1. NaOPaS2 (Cmcm): ML-r2SCAN hole effective mass 1.08 m0
2. amorphous Al91Mg9 oxide: an ML model of a learned potential dens. 2.92 g/cm3
3. Ba4CuNRhSr4 (C2/m), (1 1 -2) slab: ML-r2SCAN E_surf 0.34 J/m2
4. As3Na4 (Cmcm), (1 0 1) slab: ML-BEEF-vdW, on RPBE's structures CH3 adsorption energy (BEEF-vdW) 0.78 eV
5. AlLiS4Si (Pc): ML-DD-r2SCANH with spin-orbit coupling estimated bandgap 5.42 eV
6. P-6m2 WN(0001) on F-43m ZnTe(110): ML-r2SCAN+rVV10 with HSE06 band edges (remark: this method failed a lab check) φBn 0.65 eV
7. Ag2F4Se3SnSr2 (Pnma): ML-r2SCAN and HSE06 optical dielectric constant 4.63
8. BeNi3Sr2 (P6/mmm): ML-r2SCAN bulk modulus B0 61 GPa
9. Im-3m Mo(100) on Fm-3m BaF2(111): ML-r2SCAN+rVV10 (remark: this method failed a lab check) work of separation W_sep 0.83 J/m2
10. Rb3PbBrCl4 (I4mm): ML-r2SCAN+rVV10 estimated bandgap 3.54 eV
11. Y8Zn2Pt3Rh3 (I4/mcm): ML-r2SCAN estimated bandgap 0.00 eV
12. 74Al2O3–26Ga2O3 glass (mol%): ML-r2SCAN (remark: a learned potential made the glass) zero-frequency dielectric constant 9.3
13. bilayer TlZrTe3: ML-r2SCAN+rVV10 (remark: this method failed a lab check) ideal work of separation 0.337 J/m2
14. cubic ScNiBi (110) on a cuprite Cu2O (110) substrate: ML-r2SCAN+rVV10 with HSE06 band edges valence band step from Cu2O to ScNiBi 1.52 eV
15. 70.2SnO2–17Ga2O3–12.9SiO2 glass (mol%): ML-r2SCAN with HSE06's shift (remark: a learned potential made the glass; this method failed a lab check) estimated Tauc optical gap 2.64 eV
16. Ta3Pb gate electrode on Al2O3: ML-r2SCAN (remark: a learned potential made the glass) unrelaxed interfacial separation energy per unit area 0.67 J/m2
17. BiLa2O6Sc (R3), at T = 300 K: ML-r2SCAN+U isotope-pure lattice thermal conductivity (LTC) 2.32 W/(m·K)
18. 86.4SiO2–13.6Lu2O3 glass (mol%): ML-r2SCAN+rVV10 (remark: a learned potential made the glass) dens. 3.76 g/cm3
19. FrLiPo (P4/nmm): ML-r2SCAN enthalpy of formation -1.07 eV/atom
20. β-(Al0.375Ga0.625)2O3/β-(In0.125Ga0.875)2O3 heterojunction grown on β-Al1.5In0.5O3(−201): an ML model of a dielectric-dependent hybrid + spin-orbit coupling (remark: this method failed a lab check) valence band step from β-In0.25Ga1.75O3 to β-Al0.75Ga1.25O3 -0.23 eV
21. As4S4 (C2/c), phosphorus substituting for sulfur (P_S): an ML model of the study of a defect (r2SCAN+rVV10, against HSE06's band edges) (remark: further charges may be stable) defect formation energy at mid-gap under the most favorable growth conditions 1.14 eV
22. InAlAs (In fraction 0.6875)/GaAs heterojunction grown on InAs(001): ML-HSE06 + spin-orbit coupling (remark: this method failed a lab check) conduction band step from In0.6875Al0.3125As to GaAs -0.16 eV
23. C5H8AgBrN2 (C2/c), silver interstitial (Ag_i): ML-r2SCAN with HSE06 band edges (remark: further charges may be stable) ε(+/0) − Ev 2.77 eV
24. Bi2S6Sr3 (R-3m), at T = 300 K: ML-r2SCAN+rVV10 isotope-pure lattice thermal conductivity (LTC) 2.28 W/(m·K)
25. InBi/In2AsP (001) stack: ML-r2SCAN with HSE06 band edges (remark: this method failed a lab check) φBn 0.08 eV
26. N60B35Ga5 glass: ML-r2SCAN (remark: a learned potential made the glass; the modulus is about 15% above a fully relaxed glass's) Young's modulus 172 GPa
27. Sn (100)–rutile-type IrO2 (101) interface: ML-r2SCAN+rVV10 (remark: this method failed a lab check) work of separation W_sep 1.98 J/m2
28. Mg8Rh3RuZn24 (P2/c): ML-LDA bulk modulus B0 100 GPa
29. Ge/AlAsP (P fraction 0.0625) heterojunction grown on GaAs0.875P0.125(001): ML-HSE06 + spin-orbit coupling (remark: this method failed a lab check) valence band step from AlAs0.9375P0.0625 to Ge 1.28 eV
30. AlCr6Mg3Ta3Y12 (Cm): ML-r2SCAN enthalpy of formation 0.06 eV/atom
31. O5Ru6S5Se2 (P-6m2), neutral sulfur vacancy (V_S), sulfur chemical potential at its upper limit: ML-r2SCAN+rVV10 ΔEf 3.01 eV
32. In0.625Al0.25Ga0.125As/Al0.125Ga0.875As0.0625Sb0.9375 heterojunction grown on InAs(001): ML-HSE06 + spin-orbit coupling (remark: this method failed a lab check) conduction band step from In0.625Al0.25Ga0.125As to Al0.125Ga0.875As0.0625Sb0.9375 0.63 eV